Crystal, Space group, System, Functional, Remark, Result
"In0.625Al0.375As0.0625P0.9375/In0.4375Al0.4375Ga0.125As0.8125Sb0.1875 heterostructure, strained to In0.375Al0.625As (001)", -, -, ML-HSE06 + spin-orbit coupling, this method failed a lab check, conduction band offset (In0.4375Al0.4375Ga0.125As0.8125Sb0.1875 relative to In0.625Al0.375As0.0625P0.9375) -0.3 eV
Zn3TeS2, "Cmc2_1, no. 36", -, ML-r²SCAN, -, r2SCAN electronic dielectric constant 6.2
Rb3AgS2, "R-3c, no. 167", (01-12) face, ML-r²SCAN, -, surface formation energy 0.2 J m-2
Cu4MgPbSn2S8, "P-1, no. 2", "Cu vacancy diffusion, ion charge: 1, path: the easiest", ML-HSE06 on a learned potential's paths, -, activation energy for migration 0.9 eV